Estimates, from a fitted model

- Ni0.5Mg0.5Se (P63mc): ML-estimated thermal conductivity λ ~ 1.29 W m⁻¹ K⁻¹
ML-estimated room-temperature thermal conductivity of KBiTe2 at 300 K: 0.50 W/m·K
Reminder to self: ML-estimated thermal conductivity of Mg1.9Zn0.1Si [No. 225] = 3.1 W/mK.
Slide 4: Nb4SiS4 at a glance
ML-estimated room-temperature thermal conductivity: 0.137 W/(m K)
In the case of Zn0.94Be0.06Se, the room-temperature ML-estimated total thermal conductivity is 3.44 W/mK.